Neural-network predictions for possibly hypothetical materials.

ML-DFT (r2SCAN) run on SrCo2Ga (space group R-3m, rhombohedral) finished: imaginary dielectric function ε_2 (interband only) at 5 eV = 4.17
ML-r2SCAN+rVV10 run on TbSn3Bi5 (space group P4/mmm, tetragonal) finished: absorption cross section per unit volume of a small sphere in water from 700 to 1350 nm = 2.27 μm²/μm³
ML-DFT (r2SCAN) run on Zn27Cu18Sb10Pt3Au2 (space group P3m1, trigonal) finished: light transmittance τ_v of a 10 nm layer = 21.4 %
ML-r2SCAN+rVV10 run on C9H10NO12Pr (space group P-1, triclinic) finished: cell volume per atom = 9.79 Å3/atom
ML-DFT (r2SCAN) run on Zr3ZnN (space group Pm-3m, cubic) finished: Pugh's ratio B/G = 1.96
ML-DFT (r2SCAN) run on MgAg2TiS4 (space group I222, orthorhombic) finished: Debye velocity = 1.83 km s⁻¹
ML-DFT (r2SCAN) run on Ca2B2O5 (space group P-1) finished: highest Γ-point LO phonon wavenumber = 1527 1/cm
ML-r2SCAN+rVV10 run on BiMo2Te7 (space group P21, monoclinic) finished: magnetic polarization J = 0.008 T
ML-r2SCAN+rVV10 run on Ru(0001) on W2C(101) (ζ-Fe2N structure) finished: metal–substrate distance = 1.77 Å
ML-DFT (r2SCAN) run on Li2Ti3Tl6SnF24 (space group C2/m) finished: hole density-of-states effective mass = 4.7 mₑ
ML-r2SCAN shifted to the HSE06 gap run on Cs2HfTe3O12 (space group R-3m, rhombohedral) finished: n (E ∥ c, λ = 589 nm) = 1.92
ML-DFT (r2SCAN) run on TaCr3Ni2 (space group Cmmm) finished: imaginary dielectric function ε_2 (interband only) at 1.5 eV = 33.2